## Cs8CrO5(N3)3F (P1)
ML-r²SCAN+rVV10 results
hole mass: 9 m_e

## amorphous SiO2/HfO2 with a mixed-oxide dipole layer (50% Al, 50% Gd)
ML-DFT (r2SCAN) results
remark: a learned potential made the glass; this method failed a lab check; the HfO2 is largely crystalline
threshold shift: -0.21 V